{"compound": "Mn1 Na2 S2", "space_group": "Ibam", "method": "ML-DFT-r2SCAN", "remark": "without LO-TO splitting", "ω_max(Γ) [cm^-1]": 321}
{"compound": "Cl1 O3 Sc1 Zr1", "space_group": "P21/c", "method": "ML-r²SCAN+rVV10", "predicted bandgap [eV]": 4.33}
{"compound": "Al1 As1 Be1 S1", "space_group": "Pmn21", "method": "ML-DFT-HSE06", "predicted bandgap [eV]": 2.69}
{"compound": "Al10 Mo3 O26 Si1", "space_group": "C2/m", "method": "ML-DFT-HSE06", "optical dielectric constant": 3.51}
{"compound": "Na3MoO3N", "space_group": "Pmn21", "method": "ML-DFT-r2SCAN", "average LTC at room temperature excluding isotope scattering, from r2SCAN Boltzmann transport calculations [W/mK]": 4.0}
{"compound": "Mn5As", "space_group": "Cmmm", "system": "neutral Mn vacancy, Mn-rich", "method": "ML-DFT-r2SCAN", "energy of formation [eV]": 0.73}
{"compound": "Al2 Ge2 Os3 Zn1", "space_group": "P-4n2", "system": "temperature: 300", "method": "ML-DFT-r2SCAN", "average LTC at room temperature excluding isotope scattering, from r2SCAN Boltzmann transport calculations [W/mK]": 2.50}
{"compound": "(001)-oriented ordered Cd0.5Mg0.5Se surface", "space_group": "Cm", "system": "from the bulk band edges", "method": "ML-DFT-HSE06", "VBM depth below vacuum [eV]": 6.53}
{"compound": "C1 In2 La2 Mn1 Mo1", "space_group": "Cmmm", "method": "ML-DFT-r2SCAN", "predicted bandgap [eV]": 0.00}
{"compound": "elemental lead", "space_group": "R-3m", "system": "Hf as a dilute alloying solute", "method": "ML-r²SCAN+rVV10", "enthalpy of dissolution of the solute from its elemental form [eV]": 1.13}
{"compound": "Sr2LaIr", "space_group": "P3m1", "method": "ML-DFT-r2SCAN", "Drude plasma frequency [eV]": 2.11}
{"compound": "ScF3(110) contacted by VN(100)", "method": "ML-r²SCAN+rVV10 with HSE06 band edges", "remark": "this method failed a lab check", "barrier height ΦBn [eV]": 1.85}
{"compound": "B6 Ca1 Hf1 O18 Sr6", "space_group": "R-3", "system": "Sc on the Hf site (Sc_{Hf}), in the growth limit that most favours this defect", "method": "ML-r²SCAN with HSE06 band edges", "remark": "further charges may be stable", "E_form (EF at midgap) [eV]": -0.99}
{"compound": "As1 Rh1 Sb1", "space_group": "P21/c", "system": "Mg on the As site (Mg_{As}), in the growth limit that most favours this defect", "method": "ML-r²SCAN with HSE06 band edges", "remark": "further charges may be stable", "E_form (EF at midgap) [eV]": 1.17}
{"compound": "Cu6Zn5Ga", "space_group": "Cmmm", "method": "ML-DFT-r2SCAN", "elastic shear modulus [GPa]": 43.5}
{"compound": "(110)-oriented Mn1 Si2 Zr1 surface", "space_group": "Immm", "method": "an ML model of the study of adsorption in HSE06+D4 (starting from r²SCAN's structures)", "HSE06-D4 adsorption energy of OH [eV]": -1.64}
{"compound": "(310)-oriented Ba2 Sb3 Zn2 surface", "space_group": "C2/m", "system": "from the bulk band edges", "method": "ML-DFT-HSE06", "VBM depth below vacuum [eV]": 3.48}
{"compound": "RuSb on 4H-SiC(000-1)", "method": "ML-DFT-r2SCAN", "interfacial energy [J/m^2]": 1.23}
{"compound": "La1 Ni2 P2 Y1", "space_group": "P-3m1", "method": "ML-DFT-r2SCAN", "elastic shear modulus [GPa]": 61}
{"compound": "O7 Sc2 Ti2", "space_group": "C2/m", "system": "F on the O site (F_{O})", "method": "an ML model of the study of a defect (r²SCAN, against HSE06's band edges)", "remark": "further charges may be stable", "ΔEf of the defect at midgap under optimal growth conditions for its formation [eV]": -0.72}
{"compound": "a-Nb–Te–S (3 at.% Nb, 58 at.% Te and 39 at.% S)", "method": "ML-r²SCAN with HSE06's shift", "remark": "a learned potential made the glass; this method failed a lab check", "predicted Tauc gap [eV]": 0.63}
{"compound": "NdCu2Al3", "space_group": "P6/mmm", "method": "ML-DFT-r2SCAN", "room-temperature resistivity [μΩ-cm]": 15.0}
{"compound": "Cs1 Rb2 Te4 V1", "space_group": "P212121", "method": "ML-r²SCAN+rVV10", "electron effective mass m* [m₀]": 2.38}
{"compound": "La1 O8 Tc2", "space_group": "P-3m1", "method": "ML-r²SCAN+rVV10", "predicted bandgap [eV]": 0.00}
{"compound": "CuZn(110)/BaF2(110) interface", "method": "ML-r²SCAN+rVV10", "remark": "this method failed a lab check", "interfacial work of separation [J/m^2]": 0.39}
{"compound": "Mo1 Nb2 Tc2", "space_group": "P4mm", "method": "ML-DFT-r2SCAN", "room-temperature resistivity [μΩ-cm]": 6.5}
{"compound": "Cu3 Ho3 Sb4", "space_group": "I-43d", "method": "ML-r²SCAN+rVV10", "average linear thermal expansivity at room temperature [ppm/K]": 12.9}
{"compound": "Cr1 K2 P2 S7", "space_group": "P3m1", "method": "ML-r²SCAN+rVV10", "ΔEf [eV/atom]": -0.82}
{"compound": "As2 Mg2 Se6", "space_group": "R-3", "system": "Cl on the Se site (Cl_{Se}), in the growth limit that most favours this defect", "method": "ML-r²SCAN+rVV10 with HSE06 band edges", "remark": "further charges may be stable", "E_form (EF at midgap) [eV]": 1.17}
{"compound": "CdS/In0.1875Al0.8125As0.5Sb0.5 heterojunction, pseudomorphic on GaAs(001)", "method": "ML-HSE06 with spin–orbit coupling", "remark": "this method failed a lab check", "ΔEc (second layer relative to the first layer) [eV]": 0.77}
{"compound": "Hf2SnBi3", "space_group": "P-4m2", "method": "ML-DFT-r2SCAN", "room-temperature resistivity [μΩ-cm]": 40.8}
{"compound": "ZnSiO3", "space_group": "P21/c", "system": "interstitial O", "method": "ML-DD-RSH-CAM", "remark": "further charges may be stable", "(-/0) charge transition level above the VBM [eV]": 4.71}